Surrogate-model predictions

crystal; theory; remark; result
LiC(112) grown on NiF2(100); ML-estimated r2SCAN+rVV10; -; work of interfacial separation 0.7 J m⁻²
P42/mnm RuO2(110) on P6/mmm NbB2(0001); ML-estimated r2SCAN+rVV10; -; work of interfacial separation 4.8 J m⁻²
LaNi2(111) grown on Bi2Te3(0001); ML-estimated r2SCAN+rVV10; this method failed a lab check: work of separation; work of interfacial separation 1.58 J m⁻²
Pm-3m AuZn(111) on I-4 Ni3P(110); ML-estimated r2SCAN+rVV10; -; work of interfacial separation 2.44 J m⁻²
Im-3m V(100) on P-3m1 TiSe2(0001); ML-estimated r2SCAN+rVV10; -; work of interfacial separation 2.46 J m⁻²
R-3m CuAlO2(01-12) on Pnma Li3PO4(101); ML-estimated r2SCAN+rVV10; -; work of interfacial separation 0.87 J m⁻²
NbAs2(20-1) grown on Fe2B(101); ML-estimated r2SCAN+rVV10; -; work of interfacial separation 2.74 J m⁻²
CsF(100) grown on tetragonal GeO2(101); ML-estimated r2SCAN+rVV10; -; work of interfacial separation 0.36 J m⁻²
P-3m1 Ta2C(10-10) on Pm-3m BaSnO3(100); ML-estimated r2SCAN+rVV10; this method failed a lab check: work of separation; work of interfacial separation 3.27 J m⁻²
TiAl3(112) grown on CoGe(100); ML-estimated r2SCAN+rVV10; -; work of interfacial separation 3.1 J m⁻²
Re(0001) bonded to ZnTiO3(10−14); ML-estimated r2SCAN+rVV10; this method failed a lab check: a work of adhesion's change between two substrates; work of separation (WoS) 1.75 J m⁻²
Cr3C2(001) grown on BaTe3(001); ML-estimated r2SCAN+rVV10; this method failed a lab check: work of separation; work of interfacial separation 2.06 J m⁻²
Pm-3m LiTl(100) on F-43m GaP(100); ML-estimated r2SCAN+rVV10; this method failed a lab check: work of separation; work of interfacial separation 1.4 J m⁻²
NaHF2(11-20) grown on RhF3(01-12); ML-estimated r2SCAN+rVV10; -; work of interfacial separation 1.52 J m⁻²
Pm-3m ThRh3(111) on P63/mmc Be(0001); ML-estimated r2SCAN+rVV10; -; work of interfacial separation 4.09 J m⁻²
Cr3C2(001) grown on Lu(10-10); ML-estimated r2SCAN+rVV10; -; work of interfacial separation 4.14 J m⁻²
Ti2O(10-10) grown on bcc W(110); ML-estimated r2SCAN+rVV10; -; work of interfacial separation 5.32 J m⁻²
Fm-3m GeTe(110) on Ama2 Sr2GeSe4(100); ML-estimated r2SCAN+rVV10; -; work of interfacial separation 0.5 J m⁻²
Ti(10-11) grown on K3AuO(100); ML-estimated r2SCAN+rVV10; this method failed a lab check: work of separation; work of interfacial separation 1.21 J m⁻²
TiAl(101) bonded to KCl(001); ML-estimated r2SCAN+rVV10; this method failed a lab check: a work of adhesion's change between two substrates; work of separation (WoS) 0.4 J m⁻²
Ru(0001) on Mo2B(101) (CuAl2 structure); ML-estimated r2SCAN+rVV10; this method has passed no lab check, and failed one on pairs that react; work of separation (WoS) 5.1 J m⁻²
Ce(111) bonded to NaCl(110); ML-estimated r2SCAN+rVV10; this method failed a lab check: a work of adhesion's change between two substrates; work of separation (WoS) 0.76 J m⁻²
Nb(100) grown on HfRu(111); ML-estimated r2SCAN+rVV10; -; work of interfacial separation 4.7 J m⁻²
NbAs(001) grown on Mg3Sb2(10-11); ML-estimated r2SCAN+rVV10; this method failed a lab check: work of separation; work of interfacial separation 2.27 J m⁻²